Estimates for ideal, clean interfaces

{"compound": "CuAu3(111) (Pm-3m) on a SrCl2(111) (Fm-3m) substrate", "method": "surrogate r2SCAN+rVV10", "remark": "this method failed a lab check: work of separation", "ideal work of separation [J/m^2]": 0.4}
{"compound": "Pm-3m LaZn(100) on P21/m ZrS3(001)", "method": "surrogate r2SCAN+rVV10", "remark": "this method failed a lab check: work of separation", "ideal work of separation [J/m^2]": 2.4}